CdSiN₂ [Pbca, #61], Ta dopant on a Cd site (Ta_{Cd}); ML-r2SCAN with HSE06 band edges (remark: further charges may be stable); (0/-1) thermodynamic transition level above the valence band edge 3.2 eV
a-SiO₂–crystalline PbZrC₂ interface; ML-r²SCAN (remark: a learned potential made the glass); work of separation with slabs frozen at the interface geometry 0.5 J/m^2
SrZrₓSn₁₋ₓO₃ (x = 0.75)–Ba₀.₅Ca₀.₅Sn₀.₂₅Ge₀.₇₅O₃ heterointerface, strained to NdLuO₃ (001); an ML model of a dielectric-dependent hybrid with spin–orbit coupling (remark: this method failed a lab check); CBO (Ba₀.₅Ca₀.₅Sn₀.₂₅Ge₀.₇₅O₃ relative to SrZr₀.₇₅Sn₀.₂₅O₃) -3.5 eV
sodium protactinium iodide NaPaI₆ [C2, #5]; ML-HSE06; estimated E_gap 2.5 eV
SrSnₓGe₁₋ₓO₃ (x = 0.75)–KTaO₃ heterointerface, strained to CaTiO₃ (001); an ML model of a dielectric-dependent hybrid with spin–orbit coupling (remark: this method failed a lab check); VBO (SrSn₀.₇₅Ge₀.₂₅O₃ relative to KTaO₃) -0.2 eV
Ba₂MgC₆O₆N₆ [R-3, #148], Co dopant on a Mg site (Co_{Mg}); ML-DD-RSH-CAM (remark: further charges may be stable); (+1/0) thermodynamic transition level above the valence band edge 1.7 eV
Al2In3Bi3Te12 [P-1]; ML-r²SCAN; mean κ_lat at 300 K with no phonon–isotope scattering (r2SCAN phonon BTE) 0.5 W m⁻¹ K⁻¹
stack with a mixed oxide of gallium (50%) and molybdenum (50%) between amorphous SiO₂ and amorphous HfO₂; ML-r²SCAN (remark: a learned potential made the glass; this method failed a lab check; the HfO2 is largely crystalline); change in threshold voltage -0.02 V
YNi contact on F-terminated diamond(001); ML-r2SCAN with HSE06 band edges (remark: this method failed a lab check); Schottky barrier to the conduction band 0.4 eV
Sc2Si3O3N4 [P-421m], neutral Sc vacancy, Sc-rich; ML-r²SCAN; ΔE_f 10.4 eV
LaSc3O6 [Ia-3], O migration by the vacancy mechanism, charge: -2, path: the easiest; ML-r2SCAN on a learned potential's paths; diffusion barrier 0.6 eV
β-Al₀.₂₅In₀.₂₅Ga₁.₅O₃–β-Al₁.₅In₀.₂₅Ga₀.₂₅O₃ heterointerface, strained to β-Al₀.₅In₀.₂₅Ga₁.₂₅O₃ (010); an ML model of a dielectric-dependent hybrid with spin–orbit coupling (remark: this method failed a lab check); CBO (β-Al₁.₅In₀.₂₅Ga₀.₂₅O₃ relative to β-Al₀.₂₅In₀.₂₅Ga₁.₅O₃) 1.0 eV